Source of all values: a machine-learned model estimating the named method's output, not calculations or measurements. Some random noise has been added.

Turning to the molybdenum(110)/N-terminated ε-Fe2N-type ditantalum nitride (11-21) stack with 4.9 atoms/nm² of Cl between the layers (remark: not checked against measurements), the surrogate r2SCAN meta-GGA relaxed separation work amounts to 0.2 J m⁻².
The relaxed interfacial work of separation that surrogate r²SCAN+rVV10 assigns to the nickel(001)/indium oxide (110) (bixbyite type) interface after the addition of Cl impurities at 1.4e15 cm⁻² (remark: this method failed a lab check: a work of adhesion's change between two substrates) is about 0.6 J m⁻².
According to surrogate r²SCAN+rVV10, the relaxed separation energy per unit area for indium(101)/N-terminated ε-Fe2N-type ditantalum nitride (-12-11) with 8.8 B atoms per square nanometre between film and substrate (remark: this method has passed no lab check, and failed one on pairs that react) equals 1.6 J m⁻².
If you need the relaxed separation work (lower of the values for leaving the impurity on the film or on the substrate) for cadmium(0001) deposited over an amount of C equivalent to 0.36 ML on MnP-type nickel germanide (111) (remark: not checked against measurements), surrogate r2SCAN meta-GGA gives 0.26 J m⁻².
The surrogate r²SCAN+rVV10 functional places the relaxed interfacial work of separation for indium(101) on N-terminated ε-Fe2N-type ditantalum nitride (-12-11) with 7.8e14 S atoms per square centimetre where the two meet (remark: this method has passed no lab check, and failed one on pairs that react) at 0.38 J m⁻².
Surrogate r²SCAN+rVV10 puts the work of separation for the gold(001)/bixbyite-type scandium oxide (110) interface with 0.50 ML of H (remark: this method failed a lab check: a work of adhesion's change between two substrates) at 1.1 J m⁻².
The relaxed adhesion energy (work per area to split the interface, minimized over which surface keeps the impurity) that surrogate r²SCAN+rVV10 assigns to bismuth(0001) on tantalum nitride (10-10) (tungsten carbide type) with 7.9 atoms of H per square nanometre where the two meet (remark: this method has passed no lab check, and failed one on pairs that react) is 0.4 J m⁻².
Our surrogate r2SCAN meta-GGA estimate of the impurity-modified work of separation for ruthenium(0001) on germanium dioxide (0001) (quartz type) with 3.6 B atoms per square nanometre between them (remark: not checked against measurements) is 0.1 J m⁻².
Surrogate r2SCAN meta-GGA | platinum(111) in contact with O-terminated delafossite-type PtCoO₂(0001) across an interface containing Cl at 2.1 atoms per nm² (remark: not checked against measurements) | work of adhesion (energy per area to part the interface into relaxed surfaces, leaving the impurity where the energy is lower) | 0.4 J m⁻²
The entry for tungsten(110) on TaN-terminated ε-Fe2N-type ditantalum nitride (10-11) with C at 0.55 monolayer coverage where the two meet (remark: this method has passed no lab check, and failed one on pairs that react) records the surrogate r²SCAN+rVV10 interfacial work of separation (both surfaces relaxed, impurity retained by the one that binds it more strongly) as about 3.64 J m⁻².
